crystal & space group & case & method & surface energy γ [J/m2] \\
\hline
Ca6MgAl2 & Immm & (101) surface & ML-DFT (r2SCAN) & 0.63 \\
tetragonal BaHgTe2 & I4/mcm & (114) surface & ML-r²SCAN+rVV10 & 0.46 \\
orthorhombic K3LaO3 & Imma & (211) surface & ML-DFT (r2SCAN) & 0.42 \\
Zr3PbC & Pnma & (001) surface & ML-DFT (r2SCAN) & 1.71 \\
hexagonal GdRh3B2 & P6/mmm & (11-22) surface & ML-DFT (r2SCAN) & 1.91 \\
monoclinic TlLaGeS4 & P21/m & (012) surface & ML-r²SCAN+rVV10 & 0.36 \\
orthorhombic La3NiGe2 & Pnma & (100) surface & ML-DFT (r2SCAN) & 0.92 \\
cubic La4Mg6IrGa6 & Im-3m & (100) surface & ML-DFT (r2SCAN) & 1.03 \\